ML-r2SCAN with hybrid band edges gives GaN with an amorphous Ge0.9Sr0.1O1.9 overlayer (remark: a learned potential made the glass; this method failed a lab check) an electron barrier of 1.00 eV.
an ML model of a dielectric-dependent hybrid + SOC gives the β-(AlxGa1−x)2O3 (x = 0.625)–β-Al0.75In0.5Ga0.75O3 heterointerface on β-Ga2O3(−201) (remark: this method failed a lab check) a hole barrier from the first layer into the second of -0.57 eV.
ML-HSE06 predicts that KTlBr4 in I41/a has an estimated band gap of 2.80 eV.
ML-r2SCAN predicts that the Ni5O4(AsO4)2(10-10) surface in R-3c has a surface energy of 1.18 J/m².